Machine-learning estimates, not calculations

When the Be–vacancy complex (Be_Cu–V_O) in cuprite (Cu2O) is calculated with surrogate HSE, the pairing energy (Be_Cu^× + V_O^× → (Be_Cu-V_O)^×, energy cost of separating the pair) is 0.18 eV.
When P on Zn's site next to Si on Ga's site in InGaZnO4 (P2/m) (an ordered alloy) is calculated with ML-HSE, the pairing energy (P_Zn^• + Si_Ga^• → (P_Zn-Si_Ga)^••, energy cost of separating the pair) is -0.11 eV.
We ran ML-HSE on a vacancy of O next to interstitial Co in alpha-SnO (P4/nmm) and found that its pairing energy (n-type limit, E_F = E_c, energy cost of separating the pair) is 0.67 eV.
When diffusion of interstitial C in orthorhombic Si2N2O (charge state -2) is calculated with surrogate r²SCAN, the migration barrier is 1.9 eV.
When In on Zr's site next to Si on Zr's site in monoclinic ZrO2 (P21/c) is calculated with surrogate HSE (remark: shallow levels aren't counted), the E(-3/-2) - E_VBM is 5.05 eV.
We ran surrogate HSE on the Sc–F complex (Sc_Si–F_i) in low quartz (SiO2) (remark: shallow levels aren't counted) and found that its E(-1/0) - E_VBM is 2.11 eV.
We ran estimated r²SCAN on vacancy-assisted diffusion of substitutional Si on N sites in WC-type TaN and found that its migration barrier is 5.4 eV.
We ran ML-estimated HSE on the In–Nb complex (In_Ga–Nb_Ga) in beta-Ga2O3 (remark: shallow levels aren't counted) and found that its E(0/+1) - E_VBM is 3.59 eV.
We ran ML-estimated HSE on the La–Sc complex (La_Zn–Sc_Zn) in wurtzite ZnO and found that its pairing energy (La_Zn^• + Sc_Zn^• → (La_Zn-Sc_Zn)^••, energy cost of separating the pair) is -0.36 eV.
We ran ML-r²SCAN on Sr migration by the vacancy mechanism in Al2O3 (C2/m) (θ-phase, on Al's site, paired with a vacancy of Al, charge -4) and found that its migration barrier is 2.98 eV.
When diffusion of interstitial N in 3C-SiC (charge state -1) is calculated with surrogate r²SCAN, the migration barrier is 2.2 eV.
We ran estimated HSE on the Ba–Mn complex (Ba_Al–Mn_Al) in wurtzite AlN and found that its pairing energy (neutral defects, energy cost of separating the pair) is 1.03 eV.
We ran estimated HSE on the Ca–Se complex (Ca_Si–Se_N) in β-Si3N4 (P6_3/m) (remark: shallow levels aren't counted) and found that its E(+1/+2) - E_VBM is 0.04 eV.
When interstitial Cu next to interstitial Mn in rhombohedral LaAlO3 (R-3c) is calculated with ML-HSE (remark: shallow levels aren't counted), the E(+6/+7) - E_VBM is 0.02 eV.
We ran ML-estimated HSE on the Ga–H complex (Ga_i–H_i) in wurtzite GaN and found that its pairing energy (Ga_i^••• + H_i^• → (Ga_i-H_i)^••••, energy cost of separating the pair) is -0.98 eV.
We ran ML-predicted HSE on Sr on Hf's site next to W on Hf's site in HfO2 (Pca21) (remark: shallow levels aren't counted) and found that its E(-5/-3) - E_VBM is 5.43 eV.